Estimated by a model fitted to DFT

## rhombohedral NaInS₂(101̄4)/cubic CaF₂(110)
ML-r²SCAN+rVV10 results
interface separation energy: 0.72 J/m²